# ML estimates for possibly hypothetical materials (not simulated directly)

With ML-r2SCAN, we obtain for trigonal Pd₂C (P3̄1m) a shear modulus of 48.2 GPa. Calculations on a monoclinic YPd₈Zn₂(110) slab (C2/m) with ML-PBEsol yield a work function of 4.54 eV.